{"formula": "K₂SnBr₄·Cu₂O", "sg": "Pnma", "xc": "ML-r2SCAN meta-GGA", "average electron effective mass [m0]": 0.8}
{"formula": "Ba₃Si₂O₇", "sg": "P4/mnc", "xc": "ML-HSE06 with spin-orbit coupling where it matters, over all directions", "average electron effective mass [m0]": 0.5}
{"formula": "YAlTeO₆", "sg": "P312", "xc": "ML-r2SCAN meta-GGA", "average electron effective mass [m0]": 0.6}
{"formula": "BaTh₂AsO₁₀", "sg": "P1̄", "xc": "ML-r2SCAN meta-GGA", "average electron effective mass [m0]": 6}
{"formula": "Ag₃TiF₉ (silver titanium fluoride)", "sg": "Cc", "xc": "ML-r2SCAN meta-GGA", "average electron effective mass [m0]": 10}
{"formula": "Hg(IO₃)₂", "sg": "Pca2₁", "case": "carriers: electrons", "xc": "ML-HSE06 with spin-orbit coupling where it matters, over all directions", "average electron effective mass [m0]": 1.0}
{"formula": "Bi₄UNb₁₀TcO₃₆", "sg": "P1̄", "xc": "ML-r2SCAN meta-GGA", "average electron effective mass [m0]": 8}
{"formula": "Sr2Li3La6Al4As3O26", "sg": "P-1", "xc": "ML-r2SCAN meta-GGA", "average electron effective mass [m0]": 0.9}
{"formula": "Ag₂NaAsO₄", "sg": "P2₁/m", "xc": "ML-r2SCAN meta-GGA", "average electron effective mass [m0]": 0.4}
{"formula": "Pb₄SiTeS₄", "sg": "C2", "xc": "ML-r2SCAN+rVV10", "average electron effective mass [m0]": 0.3}
{"formula": "RuZrO₄ (ruthenium zirconium oxide)", "sg": "Cmmm", "xc": "ML-r2SCAN meta-GGA", "average electron effective mass [m0]": 1.7}
{"formula": "AgMn₂InTe₄ (silver manganese indium telluride)", "sg": "I4̄2m", "xc": "ML-r2SCAN meta-GGA", "average electron effective mass [m0]": 0.6}
{"formula": "NaFe(RuO₃)₂", "sg": "R3̄", "xc": "ML-r2SCAN+U", "average electron effective mass [m0]": 4}
{"formula": "Ca₃Zn₃P₈O₂₆", "sg": "P2₁2₁2₁", "xc": "ML-r2SCAN meta-GGA", "average electron effective mass [m0]": 0.5}
{"formula": "K2Na3ZnH7", "sg": "Pnma", "xc": "ML-r2SCAN meta-GGA", "average electron effective mass [m0]": 0.7}
{"formula": "C8H14N4OS", "sg": "P-1", "xc": "ML-r2SCAN+U", "average electron effective mass [m0]": 6}
{"formula": "Ba₃Ta₆Si₄O₂₆", "sg": "P6̄2m", "xc": "ML-r2SCAN meta-GGA", "average electron effective mass [m0]": 1.0}
{"formula": "NaBiNb4O4F16", "sg": "C2", "xc": "ML-r2SCAN meta-GGA", "average electron effective mass [m0]": 13}
{"formula": "SrYGaO4", "sg": "Pnma", "xc": "ML-r2SCAN meta-GGA", "average electron effective mass [m0]": 0.4}
{"formula": "CoMn8Ge10O30", "sg": "P1", "xc": "ML-r2SCAN+U", "average electron effective mass [m0]": 2.1}
{"formula": "LaLiTe₂ (lanthanum lithium telluride)", "sg": "P2₁/c", "xc": "ML-r2SCAN+rVV10", "average electron effective mass [m0]": 0.7}
{"formula": "Sr₈Sb₄OF₂", "sg": "I4/mmm", "xc": "ML-r2SCAN+rVV10", "average electron effective mass [m0]": 0.3}
{"formula": "Be2(C2O4)Cl2·2H2O", "sg": "C2/m", "xc": "ML-r2SCAN meta-GGA", "average electron effective mass [m0]": 5}
{"formula": "LiAlSeS", "sg": "Cc", "xc": "ML-r2SCAN meta-GGA", "average electron effective mass [m0]": 0.4}